Surrogate-model predictions for materials that may not exist (not calculations):

With ML-r2SCAN and r2SCAN+rVV10, we obtain for Sr3Zn9Sn4S16 (P-1) a static dielectric constant of 19.6.

Calculations on S replacing F in Mg5(BO3)3F (Pnma) with ML-HSE06 (remark: further charges may be stable) yield a transition level above valence band (0/-1) of 2.79 eV.

With ML-r2SCAN on a learned potential's paths, we obtain for Sr vacancy (Va_Sr) diffusion in SrBiO3 (R-3) (ion charge: 2, path: the easiest) a migration barrier of 1.95 eV.

With ML-r2SCAN, we obtain for CaYb10O16 (R3m) an electronic permittivity by r2SCAN of 4.25.

Calculations on ZrTa on top of amorphous HfSiO4 with ML-r2SCAN (remark: a learned potential made the glass) yield a unrelaxed work of separation of 2.61 J/m².

Calculations on Co(0001)/CaZrO3(001) with ML-r2SCAN+rVV10 (remark: this method failed a lab check) yield a work of separation of 1.46 J/m².

Calculations on the junction between BaHf0.5Ge0.5O3 and AgTaO3, strained to BiScO3 (001) with an ML model of a dielectric-dependent hybrid+SOC (remark: this method failed a lab check) yield an electron barrier from the first layer into the second of -2.28 eV.

With ML-r2SCAN with HSE06's shift, we obtain for amorphous Hf65Zr19La16 oxide (remark: a learned potential made the glass; this method failed a lab check) an estimated Tauc gap of 5.36 eV.

Calculations on the cubic CdSe(110)/tetragonal CuGaS2(101) interface with ML-r2SCAN+rVV10 (remark: this method failed a lab check) yield a work of separation of 0.56 J/m².

With ML-r2SCAN+rVV10, we obtain for C16H6O8Ag2 (C2/c) a hole mass of 4.8 m_e.

Calculations on amorphous nickel-tungsten-niobium (39 at.% Ni, 32 at.% W and 29 at.% Nb) with ML-r2SCAN (remark: a learned potential made the glass) yield a formation energy of 0.12 eV/atom.

With ML-r2SCAN with HSE06 band edges, we obtain for S replacing N in SbN (P63mc) (remark: further charges may be stable) a transition level above valence band (+1/0) of 1.14 eV.

With ML-r2SCAN+rVV10 with HSE06 band edges, we obtain for Br replacing Se in La4N2Se3 (C2/c) (in the growth environment that most promotes this defect) (remark: further charges may be stable) a formation energy with Fermi level in mid gap of -1.09 eV.

Calculations on Ge3SiO5 (R-3m) with ML-r2SCAN+rVV10 yield an estimated band gap of 2.60 eV.

Calculations on Zr3Si on top of amorphous Al2O3, with 4.5 interfacial O atoms per nm² with ML-r2SCAN (remark: a learned potential made the glass; this method failed a lab check) yield an effective work function of 3.72 eV.

With ML-r2SCAN, we obtain for UPtAl(100) surface (Pnma) a work function of 2.99 eV.

Calculations on MgTe3 (Cmcm) with ML-HSE06 yield an estimated band gap of 0.00 eV.

Calculations on a film of HfPt3 on CdSe(0001) with ML-r2SCAN with HSE06 band edges (remark: this method failed a lab check) yield an electron barrier of -0.22 eV.

Calculations on Al replacing Sn in SrSnO3 (I4/mcm) with ML-r2SCAN with HSE06 band edges (remark: further charges may be stable) yield a transition level above valence band (0/-1) of 1.10 eV.

With ML-r2SCAN with HSE06 band edges, we obtain for a film of Ni4B3 on Si(100), with interfacial Ti (remark: this method failed a lab check) an electron barrier of 0.47 eV.

Calculations on C on O's site in Al17O21N3 (P1) (in the growth that favours it most) with ML-r2SCAN with HSE06 band edges (remark: further charges may be stable) yield a formation energy with Fermi level in mid gap of 3.72 eV.

With ML-HSE06, we obtain for AgSe5 (Cc) an estimated band gap of 0.00 eV.

With ML-r2SCANh, we obtain for SrZr5O11 (P21/c) a static dielectric constant of 18.1.

With ML-r2SCAN+rVV10, we obtain for ScSn2As4 (C2/m) an estimated band gap of 0.00 eV.

Calculations on Ra2VO2N2H (Pnma) with ML-HSE06 yield an electronic permittivity of 4.15.

With ML-r2SCAN+rVV10, we obtain for amorphous Pb53Ge26Te21 oxide (remark: a learned potential made the glass) a Young's modulus of 34.3 GPa.

Calculations on amorphous Hf95Ga5 oxide with ML-r2SCAN+rVV10 (remark: a learned potential made the glass) yield a Young's modulus of 151 GPa.

Calculations on Mn2NiCuN (P4/mmm) with ML-r2SCAN yield a formation energy of -0.27 eV per atom.

Calculations on Mg2PdAl (P63/mmc) with ML-r2SCAN yield a formation energy of -0.52 eV per atom.

Calculations on CsO2 (C2/m) with ML-r2SCAN yield a shear modulus of 7.8 GPa.

With ML-r2SCAN, we obtain for Mg3TcH7 (P63/mmc) a formation energy of -0.33 eV per atom.

With ML-r2SCAN, we obtain for Ce6RhSe2 (P-62m) a formation energy of -1.02 eV per atom.